Task: estimate the ML-r²SCAN+rVV10 and r²SCAN result for BaAlAgTe3 (Cmcm).
Answer: effective mass of the hole polaron 0.6 m_e